Estimated by a model fitted to DFT

{"compound": "AgAlS₂(101) on TlInSe₂(211)", "method": "estimated r2SCAN+rVV10", "ideal work of separation [J/m^2]": 0.72}